Estimates, from a fitted model

For each compound: ML-estimated volume per atom [Å³ per atom]; ML-estimated compression modulus [gigapascals]; ML-estimated thermal conductivity k [W/(m K)]; ML-estimated Young's modulus [GPa]
PbAg$_{4}$ = 18.87 79 51 63
Mo$_{3}$H$_{15}$C$_{3}$O$_{4}$N$_{3}$ = 9.31 22.0 2.9 31.8
AsH$_{7}$C$_{4}$Os$_{2}$O$_{2}$ = 11.20 22.7 2.3 33.5
As$_{0.1}$P$_{0.9}$ = 19.95 27.4 9 54
NiMnF$_{6}$ = 11.68 29.6 3.5 80
V$_{2}$Zn$_{3}$CuH$_{2}$O$_{10}$ = 10.95 89 1.9 98
Si$_{0.06}$Ge$_{0.94}$Zn$_{7}$ = 15.63 76 38 85
CrInMoHO$_{7}$ = 13.22 63 2.2 70